Surrogate-model predictions

alpha-quartz silica (P3221, No. 154), Na–Sc defect pair (Na_i–Sc_Si) by ML-estimated HSE06 hybrid DFT => binding energy (energy cost of separating the pair) for E_F at the CBM 0.07 eV
HZO (Pc, No. 7), vacancy–W defect pair (V_Zr–W_Hf), ordered alloy by ML-predicted HSE06 hybrid DFT => binding energy (energy cost of separating the pair) for W_Hf^3- + V_Zr^4- → (W_Hf-V_Zr)^7- -1.18 eV
sapphire (alumina), Lu–F defect pair (Lu_Al–F_O) by ML-predicted HSE06 hybrid DFT => binding energy (energy cost of separating the pair) for E_F at midgap 0.22 eV
monoclinic hafnium oxide (P21/c, No. 14), Ti–Be defect pair (Ti_Hf–Be_Hf) by estimated HSE06 hybrid DFT => binding energy (energy cost of separating the pair) for Be_Hf^2- + Ti_Hf^2- → (Be_Hf-Ti_Hf)^4- -0.53 eV
β-gallium oxide (C2/m, No. 12), vacancy–As defect pair (V_Ga–As_Ga) by ML-HSE06 hybrid DFT => binding energy (energy cost of separating the pair) for As_Ga^0 + V_Ga^3- → (As_Ga-V_Ga)^3- 0.43 eV
silicon, Zn–Au defect pair (Zn_Si–Au_Si) by ML-predicted HSE06 hybrid DFT => binding energy (energy cost of separating the pair) for neutral defects 1.68 eV
bixbyite indium oxide, Ni–C defect pair (Ni_i–C_O) by estimated HSE06 hybrid DFT => binding energy (energy cost of separating the pair) for C_O^2+ + Ni_i^0 + 2 e⁻ → (C_O-Ni_i)^0 1.16 eV
3C-silicon carbide, Se–Cl defect pair (Se_C–Cl_C) by surrogate HSE06 hybrid DFT => binding energy (energy cost of separating the pair) for Cl_C^+ + Se_C^2+ → (Cl_C-Se_C)^3+ -0.65 eV
zinc-blende GaP (F-43m), Te on P's site next to interstitial Li by surrogate HSE06 hybrid DFT => binding energy (energy cost of separating the pair) for Te_P^+ + Li_i^+ + 2 e⁻ → (Te_P-Li_i)^0 -0.2 eV
IGZO (P2/m, No. 10), Fe–Al defect pair (Fe_Ga–Al_Zn), ordered alloy by ML-predicted HSE06 hybrid DFT => binding energy (energy cost of separating the pair) for Al_Zn^+ + Fe_Ga^0 → (Al_Zn-Fe_Ga)^+ 0.03 eV
MgO (Fm-3m), S on O's site next to interstitial F by ML-HSE06 hybrid DFT => binding energy (energy cost of separating the pair) for S_O^0 + F_i^+ → (S_O-F_i)^+ 2.19 eV
gallium arsenide, B–Ag defect pair (B_Ga–Ag_Ga) by ML-predicted HSE06 hybrid DFT => binding energy (energy cost of separating the pair) for neutral defects 0.16 eV